Estimates for ideal, clean interfaces

{"formula": "Fm-3m Ni(100) on Pnma AlO2H(100)", "xc": "ML-predicted r2SCAN+rVV10", "remark": "this method failed a lab check: work of separation", "work of separation [J m-2]": 0.71}
{"formula": "rhombohedral NaYS₂ (10-14)/orthorhombic Au₂O₃ (110) interface", "xc": "ML-predicted r2SCAN+rVV10", "work of separation [J m-2]": 2.52}
{"formula": "cubic LaMg₂ (100)/cubic TbHg (110) interface", "xc": "ML-predicted r2SCAN+rVV10", "work of separation [J m-2]": 1.94}
{"formula": "tetragonal WO₃ (001)/rock-salt LiH (100) interface", "xc": "ML-predicted r2SCAN+rVV10", "work of separation [J m-2]": 0.66}
{"formula": "hcp Tl (10-11)/tetragonal Sn (100) interface", "xc": "ML-predicted r2SCAN+rVV10", "work of separation [J m-2]": 0.88}
{"formula": "fcc Al (110)/cubic TiNiSn (110) interface", "xc": "ML-predicted r2SCAN+rVV10", "remark": "this method failed a lab check: work of separation", "work of separation [J m-2]": 2.79}
{"formula": "tetragonal NbTe₄ (111)/B₂₇-TiB (210) interface", "xc": "ML-predicted r2SCAN+rVV10", "work of separation [J m-2]": 2.26}
{"formula": "orthorhombic W₂C (101)/cubic Nb₃Ge (111) interface", "xc": "ML-predicted r2SCAN+rVV10", "work of separation [J m-2]": 5.23}
{"formula": "monoclinic Pd₇Se₂ (10-1)/TiSi₂ (010) (Cmcm) interface", "xc": "ML-predicted r2SCAN+rVV10", "work of separation [J m-2]": 3.5}
{"formula": "fcc Cu (110)/orthorhombic GeS (100) interface", "xc": "ML-predicted r2SCAN+rVV10", "remark": "this method failed a lab check: work of separation", "work of separation [J m-2]": 1.41}
{"formula": "orthorhombic FeSe₂ (010)/monoclinic TiS₃ (001) interface", "xc": "ML-predicted r2SCAN+rVV10", "work of separation [J m-2]": 0.31}
{"formula": "tetragonal CuAlSe₂ (101)/rhombohedral YOF (01-12) interface", "xc": "ML-predicted r2SCAN+rVV10", "work of separation [J m-2]": 0.85}
{"formula": "rhombohedral BaTiF₆ (10-10)/antiperovskite K₃OI (100) interface", "xc": "ML-predicted r2SCAN+rVV10", "work of separation [J m-2]": 0.88}
{"formula": "Pmmn Cu3Al(021) on P6/mmm YB2(10-10)", "xc": "ML-predicted r2SCAN+rVV10", "work of separation [J m-2]": 3.49}
{"formula": "tetragonal MoSi₂ (110)/hexagonal Mg (0001) interface", "xc": "ML-predicted r2SCAN+rVV10", "work of separation [J m-2]": 2.15}
{"formula": "CsCl-type NdCd (110)/orthorhombic BaB₂Se₆ (001) interface", "xc": "ML-predicted r2SCAN+rVV10", "remark": "this method failed a lab check: work of separation", "work of separation [J m-2]": 1.9}